# Properties predicted by machine learning for materials that may not exist

ML-DFT-r2SCAN run on orthorhombic LaYGa2O6(110) surface [Pmc2_1] finished: ionization energy = 6.15 eV
ML-DFT-r2SCAN run on MgNi3O4 [Pmn21], (100) surface finished: ionization energy = 4.58 eV
ML-DFT-r2SCAN run on monoclinic Ra2YbBiO6(11-1) surface [C2/c] finished: ionization energy = 4.04 eV
ML-DFT-r2SCAN run on triclinic Cu3(AsO4)2(100) surface [P-1] finished: ionization energy = 6.93 eV